Estimates, from a fitted model

Columns: ML-estimated lattice constant c [Å]; ML-estimated Debye temperature [K]; ML-estimated compression modulus [GPa]; ML-estimated energy of formation [eV/atom]
P-62m Pt6RuTe2: 5.84 173 171 -0.10
I4/mmm Ge2Ni2Zr: 10.52 348 153 -0.63
P4/mbm Ce2Fe2Sn: 4.928 221 65 -0.37
R-3 Rb2Co3SnF12: 12.34 308 46.7 -2.60
P6/mmm C6Co: 6.24 774 171 0.29
P4/nmm Co2CuHo: 9.51 287 114 -0.22
I4/mcm In3Na5: 13.94 200 21.4 -0.14
P6/mmm Yb0.85Ca0.15Pd2Al3: 4.914 346 120 -0.81
I41/amd Mn2.7Fe0.3O4: 11.41 474 163 -2.00
P-3m1 Li3PrAs2: 7.18 366 52 -1.10
P4/mmm BrO4SmY2: 11.06 345 82 -3.65
P42/mnm Co2Ho2Pb: 5.30 226 82 -0.38
R-3 MnO6Sc2Sn: 12.76 528 173 -2.95
I-42d MgGeAs2: 11.07 296 63 -0.34
I-42d MgSb2Pd2Pt: 7.11 225 116 -0.60
P63/mmc In2PdPt: 6.98 231 125 -0.60
P63/mcm Zr5Pt3C0.075N0.225: 6.41 206 166 -0.99
P63/mmc La2O17Sr6Ti4: 15.12 453 123 -3.46
R-3 Li2O6SiTe: 12.76 594 103 -2.18
P61 NaZnBP2O11: 12.74 404 43.1 -1.88
P63/mmc Nb2SB0.61C0.39: 13.14 476 203 -0.94
P321 Ba2(BO3)Cl: 11.10 249 52 -3.07
I41/a LiO4Tc: 11.52 311 31.4 -1.70
I4/mmm Ag1.96Li0.04Eu1.86W3O10: 12.63 325 134 -2.22